These calculated values have been blurred a little, so none is exact

Crystal & Case & Theory & Remark & (+1/0) level measured from the valence band maximum [eV] \\
\hline
monoclinic HfO2 & V_Hf-H_i complex & approximate HSE06 & the host may rearrange around v_Hf–H_i(+1); the host may rearrange around v_Hf–H_i(0) & 1.12 \\